Q: What does ML-HSE06 + spin-orbit coupling give for the interface of InxGa1−xN (x = 0.1875) with InN, strained to GaN (0001) (remark: this method failed a lab check)?
A: The valence band discontinuity ΔEv (positive if higher in In0.1875Ga0.8125N) is -0.59 eV.

Q: What does ML-r²SCAN+rVV10 give for face-centered cubic Au(111) grown on cubic ZrRh3(100) (remark: this method failed a lab check)?
A: The work of separation is 3.60 J m-2.